{"compound": "cubic ErNaCs2Cl6", "space_group": "Fm-3m", "system": "Mg substituting for Er, in the growth that favours it most", "method": "ML-r²SCAN+rVV10 with HSE06 band edges", "remark": "further charges may be stable", "formation energy with Fermi level in mid gap [eV]": -0.53}
{"compound": "CsCl(110) [Pm-3m]/As2Te3(100) [C2/m]", "method": "ML-r²SCAN+rVV10", "remark": "this method failed a lab check", "work of separation [J/m²]": 0.23}
{"compound": "Pt3Si", "space_group": "I4/mcm", "method": "ML-r2SCAN meta-GGA", "bulk modulus [GPa]": 238}
{"compound": "(001) orthorhombic PuCuKS3 surface", "space_group": "Cmcm", "method": "ML-r2SCAN meta-GGA", "ionization potential [eV]": 4.57}
{"compound": "(001) orthorhombic PtCo2Ti2 surface", "space_group": "Cmcm", "method": "ML-r2SCAN meta-GGA", "surface energy [J/m²]": 2.12}
{"compound": "(102) tetragonal Sr4Sb2S surface", "space_group": "I-42d", "method": "an ML model of the study of adsorption in HSE06 (starting from r²SCAN+rVV10's structures)", "adsorption energy of S by HSE06 [eV]": -1.36}
{"compound": "monoclinic Ba2SiSe3S", "space_group": "P21/m", "method": "ML-r²SCAN and r²SCAN+rVV10", "static dielectric constant": 12.6}
{"compound": "rhombohedral HfBi2CaO6", "space_group": "R3", "method": "ML-r2SCAN meta-GGA", "mean electron effective mass [electron masses]": 0.96}
{"compound": "1L-GeS supported on Rh(100)", "method": "ML-r²SCAN+rVV10", "unrelaxed work of separation [J/m²]": 3.80}
{"compound": "monoclinic BiAlK", "space_group": "C2/c", "method": "ML-r2SCAN meta-GGA", "formation energy [eV per atom]": -0.27}
{"compound": "a-TiO2-HfO2 (30 mol% HfO2, balance TiO2)", "method": "ML-r2SCAN meta-GGA", "remark": "a learned potential made the glass", "static dielectric constant": 26.6}
{"compound": "SrMg2Sb2(0001) [P-3m1] deposited on YOF(0001) [R-3m]", "method": "ML-r²SCAN+rVV10 with HSE06 band edges", "valence offset (film less substrate) [eV]": 4.72}
{"compound": "crystalline NbZrN2/Al2O3 gate stack", "method": "ML-r2SCAN meta-GGA", "remark": "a learned potential made the glass", "unrelaxed work of separation [J/m²]": 1.16}
{"compound": "orthorhombic Pt2MoHf", "space_group": "Cmcm", "method": "ML-r²SCAN, quasi-harmonic to first order", "mean linear thermal expansion at 300 K by r2SCAN [10⁻⁶/K]": 7.5}
{"compound": "(-111) triclinic V7CrY8Se32 surface", "space_group": "P1", "method": "ML-r2SCAN meta-GGA", "surface energy [J/m²]": 0.27}
{"compound": "tetragonal EuRb2NaCl6", "space_group": "I4/m", "method": "ML-r²SCAN+U+rVV10", "mean electron effective mass [electron masses]": 15.2}
{"compound": "CuAl(001) [C2/m]/Ba4Sb2O(001) [I4/mmm] interface", "method": "ML-r²SCAN+rVV10 with HSE06 band edges", "remark": "this method failed a lab check", "electron barrier [eV]": 0.33}
{"compound": "Zr5Al", "space_group": "Cmmm", "method": "ML-r2SCAN meta-GGA", "shear modulus [GPa]": 39.8}
{"compound": "Co11O12", "space_group": "P-1", "system": "(20-1) surface", "method": "ML-r²SCAN+U", "ionization potential [eV]": 4.84}
{"compound": "(201) triclinic Sn7Sr8AsO24 surface", "space_group": "P1", "method": "ML-r2SCAN meta-GGA", "surface energy [J/m²]": 1.26}
{"compound": "RbTlCl2", "space_group": "R-3m", "method": "ML-r²SCAN+rVV10", "mean electron effective mass [electron masses]": 0.57}
{"compound": "β-Al1.5Ga0.5O3/β-Al0.75In0.25GaO3 on β-Ga2O3(001)", "method": "an ML model of a dielectric-dependent hybrid + SOC", "remark": "this method failed a lab check", "electron barrier from the first layer into the second [eV]": -0.83}
{"compound": "cubic GeC (germanium carbide)", "space_group": "F-43m", "method": "ML-r²SCAN+rVV10", "shear modulus [GPa]": 162}
{"compound": "a-TiO2-Al2O3 (molar ratio 66.7:33.3)", "method": "ML-r²SCAN with HSE06's shift", "remark": "a learned potential made the glass; this method failed a lab check", "estimated Tauc gap [eV]": 4.18}